Estimates from a network trained on simulations for materials that may not exist:

ML-r2SCAN run on cupric telluride (CuTe) (Cmcm, #63) finished: resistivity ρ at 300 K = 31.9 μΩ-cm
ML-r2SCAN run on Cu1 O6 Rh3 (Cmmm, #65) finished: resistivity ρ at 300 K = 48 μΩ-cm
ML-PBEsol run on CaTh (P4/mmm) finished: resistivity ρ at 300 K = 48 μΩ-cm
ML-PBEsol run on Fe1 Ni1 Rh1 V1 (Pmmm, #47) finished: resistivity ρ at 300 K = 11.2 μΩ-cm
ML-r2SCAN run on Ca3 Co4 Fe2 P4 Si2 (P-6m2, #187) finished: resistivity ρ at 300 K = 45.2 μΩ-cm
ML-r2SCAN run on CaSc7Pd14Au2 (P213) finished: resistivity ρ at 300 K = 26.1 μΩ-cm
ML-r2SCAN run on Ca1 Ga1 Pd1 (P-4, #81) finished: resistivity ρ at 300 K = 42.9 μΩ-cm
ML-r2SCAN run on TaAl3 (P63/mmc) finished: resistivity ρ at 300 K = 24.4 μΩ-cm
ML-r2SCAN run on Ba1 Co1 Ti3 (I4mm, #107) finished: resistivity ρ at 300 K = 71 μΩ-cm
ML-r2SCAN run on Fe17 Mn12 Ti1 Zr3 (I-42m, #121) finished: resistivity ρ at 300 K = 90 μΩ-cm
ML-PBEsol run on B2 Ir1 W2 (P4/mbm, #127) finished: resistivity ρ at 300 K = 36.2 μΩ-cm
ML-r2SCAN run on Sr2Hg6Sn3 (P-62m) finished: resistivity ρ at 300 K = 110 μΩ-cm
ML-r2SCAN run on Al4 B2 Fe4 Ni3 Tb1 (P6/mmm, #191) finished: resistivity ρ at 300 K = 58 μΩ-cm
ML-r2SCAN run on ordered Hf1.75Ti0.25GeC (P6_3/mmc, #194) finished: resistivity ρ at 300 K = 25.2 μΩ-cm
ML-PBEsol run on Mg2Zn (P-62c) finished: resistivity ρ at 300 K = 13.2 μΩ-cm
ML-PBEsol run on Ag4 Si12 Y3 (Cmce, #64) finished: resistivity ρ at 300 K = 41.6 μΩ-cm